Estimated by a model fitted to DFT

Crystal  Method  Remark  Result
Pnma GeS(001) on P-3m1 SrMg2As2(10-11)  surrogate r2SCAN+rVV10  -  work of interfacial separation 0.4 J m-2
film of strontium(111) on C-ended Ti$_3$AlC(111) (antiperovskite structure)  surrogate r2SCAN+rVV10  this method has passed no lab check, and failed one on pairs that react  work of separation (WoS) 2.2 J m-2
I4/mcm Zr2Ni(211) on R-3m Ba2NF(01-12)  surrogate r2SCAN+rVV10  this method failed a lab check: work of separation  work of interfacial separation 1 J m-2
P63/mmc Ru(0001) on C2/m Nb2Se(100)  surrogate r2SCAN+rVV10  -  work of interfacial separation 3.3 J m-2
tetragonal titanium aluminide (101) deposited on orthorhombic YGe(111)  surrogate r2SCAN+rVV10  -  work of interfacial separation 2.4 J m-2
Fd-3m LaRh2(111) on P42/mnm MgSb2O6(101)  surrogate r2SCAN+rVV10  this method failed a lab check: work of separation  work of interfacial separation 2.7 J m-2
film of barium(110) on dimolybdenum nitride (100) (anti-anatase structure)  surrogate r2SCAN+rVV10  this method has passed no lab check, and failed one on pairs that react  work of separation (WoS) 1.7 J m-2
Pu2C3-type yttrium sesquicarbide (110) deposited on hexagonal SrPd$_5$(10$\bar{1}$0)  surrogate r2SCAN+rVV10  -  work of interfacial separation 3.6 J m-2
rhombohedral KDyS$_2$(10$\bar{1}$4) deposited on half-Heusler ZrCoBi(110)  surrogate r2SCAN+rVV10  -  work of interfacial separation 1 J m-2
R-3c Ni3C(10-14) on P-3m1 Co2AlSi2(11-20)  surrogate r2SCAN+rVV10  -  work of interfacial separation 4.1 J m-2
film of rhenium(0001) on Ca-ended calcium titanate (010) (orthorhombic perovskite structure)  surrogate r2SCAN+rVV10  this method failed a lab check: a work of adhesion's change between two substrates  work of separation (WoS) 1.2 J m-2
Pnnm FeAs2(010) on Pna21 CdP2(010)  surrogate r2SCAN+rVV10  -  work of interfacial separation 0.6 J m-2